Estimates for ideal, clean interfaces

ML-r2SCAN+rVV10 run on film of tetragonal LaCuOSe(101) on tetragonal CuGaS2(110) finished: work of separation = 0.57 J m-2
ML-r2SCAN+rVV10 run on film of tetragonal Ti5Si4(100) on rhombohedral TlErS2(0001) (remark: this method failed a lab check: work of separation) finished: work of separation = 1.14 J m-2
ML-r2SCAN+rVV10 run on film of orthorhombic Cu2SnTe3(010) on monoclinic HfS3(001) (remark: this method failed a lab check: work of separation) finished: work of separation = 0.23 J m-2
ML-r2SCAN+rVV10 run on film of ZrSi2-type HfGe2(010) on rhombohedral MgPdF6(01-12) (remark: this method failed a lab check: work of separation) finished: work of separation = 4.68 J m-2
ML-r2SCAN+rVV10 run on film of C15 ZrW2(110) on bcc Ta(110) finished: work of separation = 4.93 J m-2
ML-r2SCAN+rVV10 run on Ag(001) on In2O3(11−20) (corundum structure) (remark: this method failed a lab check: a work of adhesion's change between two substrates) finished: work of separation = 1.12 J m-2
ML-r2SCAN+rVV10 run on film of tetragonal TiGa3(001) on orthorhombic Sb2Se3(100) (remark: this method failed a lab check: work of separation) finished: work of separation = 1.25 J m-2
ML-r2SCAN+rVV10 run on Al(111)/lithiophosphate-structured Li3PO4(110) interface (remark: this method failed a lab check: a work of adhesion's change between two substrates) finished: work of separation = 0.55 J m-2